{"formula": "Cu2PdTe3", "sg": "P63/mmc", "xc": "ML-DFT-r2SCAN", "resistivity ρ at 300 K [μΩ·cm]": 58}
{"formula": "ScSe(100) [Fm-3m] on a ZnGa2O4(100) [Fd-3m] substrate", "xc": "ML-r2SCAN+rVV10", "remark": "this method failed a lab check", "W_sep [J/m^2]": 2.45}
{"formula": "Li3GeS2", "sg": "No. 166", "xc": "ML-r2SCAN+U", "remark": "without LO-TO splitting", "highest optical phonon frequency at Γ [cm-1]": 454}
{"formula": "ordered K0.5Na0.5CaH6Pd", "sg": "No. 42", "xc": "ML-DFT-r2SCAN", "effective mass of electrons [m_e]": 0.56}
{"formula": "amorphous TeAlOx (Te:Al = 74:26)", "xc": "ML-r2SCAN+rVV10", "remark": "a learned potential made the glass", "volumetric mass density [g/cm3]": 5.02}
{"formula": "K2Pu3O8(SeO3)2", "sg": "P-1", "xc": "ML-DFT-r2SCAN", "hole mass [m_e]": 8.2}
{"formula": "scandium beryllium carbide Sc2Be4C5", "sg": "No. 12", "case": "(001) surface", "xc": "ML-DFT-r2SCAN", "E_vac − E_F [eV]": 3.42}
{"formula": "a-ZrO2/Al3Re interface", "xc": "ML-DFT-r2SCAN", "remark": "a learned potential made the glass", "unrelaxed W_ad [J/m^2]": 2.19}
{"formula": "amorphous LaSiTaOx (La:Si:Ta = 71:25:4)", "xc": "ML-DFT-r2SCAN", "remark": "a learned potential made the glass", "estimated E_gap (incl. tail states) [eV]": 4.20}
{"formula": "AlSb0.0625As0.9375/Al0.3125Ga0.6875As0.125Sb0.875 heterojunction, pseudomorphic on GaAs(001)", "xc": "ML-HSE06 + spin-orbit coupling", "remark": "this method failed a lab check", "conduction-band edge of Al0.3125Ga0.6875As0.125Sb0.875 above that of AlAs0.9375Sb0.0625 [eV]": 0.13}
{"formula": "YNiCo10", "sg": "Cmmm", "xc": "ML-DFT-r2SCAN", "elastic shear modulus [GPa]": 68}
{"formula": "amorphous Ga–Si–S (4 at.% Ga, 14 at.% Si and 82 at.% S)", "xc": "ML-DFT-HSE06", "remark": "a learned potential made the glass", "estimated band gap E_g excluding band-tail states [eV]": 3.15}
{"formula": "barium strontium oxide Ba5SrO6", "sg": "No. 12", "case": "(001) surface, from the bulk band edges", "xc": "ML-r2SCAN+U", "ionization energy [eV]": 2.98}
{"formula": "barium gallate", "sg": "No. 14", "case": "neutral vacancy on the barium sublattice (V_Ba), at the Ba-rich extreme", "xc": "ML-DFT-r2SCAN", "defect formation energy [eV]": 10.64}
{"formula": "scandium orthotantalate", "sg": "No. 11", "xc": "ML-r2SCAN+rVV10", "compression modulus [GPa]": 170}
{"formula": "amorphous Ag–W–Se–S (18 at.% Ag, 7 at.% W, 45 at.% Se and 30 at.% S)", "xc": "ML-r2SCAN+rVV10", "remark": "a learned potential made the glass", "energy of formation [eV atom⁻¹]": 0.00}
{"formula": "ordered ZnTe0.5Se0.5", "sg": "No. 122", "case": "substitutional phosphorus on the selenium site (P_Se)", "xc": "ML-r2SCAN+rVV10 with HSE06 band edges", "remark": "further charges may be stable", "(0/-) defect level above the top of the valence band [eV]": 0.13}
{"formula": "InSe monolayer in contact with As(0001)", "xc": "ML-r2SCAN+rVV10 with HSE06 band edges", "remark": "this method failed a lab check", "electron injection barrier [eV]": 0.51}
{"formula": "amorphous ZnSiAlOx (Zn:Si:Al = 44:29:27)", "xc": "ML-DFT-r2SCAN", "remark": "a learned potential made the glass", "static k value": 8.4}
{"formula": "ordered Hg0.5Cd0.5S", "sg": "No. 160", "xc": "ML-r2SCAN+rVV10", "remark": "without LO-TO splitting", "highest optical phonon frequency at Γ [cm-1]": 284}
{"formula": "amorphous TeZrBOx (Te:Zr:B = 54:33:13)", "xc": "ML-DFT-r2SCAN", "remark": "a learned potential made the glass", "static k value": 16.9}
{"formula": "PbI2 monolayer in contact with Fe(110)", "xc": "ML-r2SCAN+rVV10", "work per unit area to rigidly separate the interface [J/m^2]": 1.32}
{"formula": "strontium thorium hafnium nitride Sr3ThHf2N6", "sg": "No. 12", "xc": "ML-DFT-r2SCAN", "compression modulus [GPa]": 149}
{"formula": "silver magnesium aluminum selenide AgMg2AlSe4", "sg": "No. 121", "case": "substitutional tin on the magnesium site (Sn_Mg)", "xc": "ML-DD-RSH-CAM", "remark": "further charges may be stable", "(+/0) defect level above the top of the valence band [eV]": 1.97}
{"formula": "IrRh on amorphous HfSiO4", "xc": "ML-DFT-r2SCAN", "remark": "a learned potential made the glass; this method failed a lab check", "gate electrode EWF [eV]": 5.04}
{"formula": "Na21Li3As8", "sg": "Cmcm", "xc": "ML-HSE06+D3", "estimated E_gap [eV]": 0.94}
{"formula": "Cd2NbSbO7", "sg": "Imma", "xc": "ML-DFT-r2SCAN", "remark": "without LO-TO splitting", "highest optical phonon frequency at Γ [cm-1]": 869}
{"formula": "Ag2SbPS6", "sg": "No. 34", "case": "antimony self-interstitial (Sb_i), growth conditions giving the lowest defect formation energy", "xc": "ML-r2SCAN+rVV10 with HSE06 band edges", "remark": "further charges may be stable", "formation energy (E_F = E_g/2) [eV]": 1.76}
{"formula": "bcc cobalt metal", "case": "dilute In dopant", "xc": "ML-DFT-r2SCAN", "heat of solution with respect to the pure elemental solute [eV]": 1.00}
{"formula": "silver beryllium tin sulfide Ag2BeSnS4", "sg": "No. 82", "xc": "ML-r2SCAN+rVV10", "elastic shear modulus [GPa]": 19.1}
{"formula": "(100)-oriented Cr2GeO4 surface", "sg": "No. 62", "xc": "ML-r2SCAN+U", "ionization energy [eV]": 4.50}
{"formula": "amorphous Ga–Sb–Se (33 at.% Ga, 41 at.% Sb and 26 at.% Se)", "xc": "ML-r2SCAN+rVV10", "remark": "a learned potential made the glass", "E [GPa]": 43.5}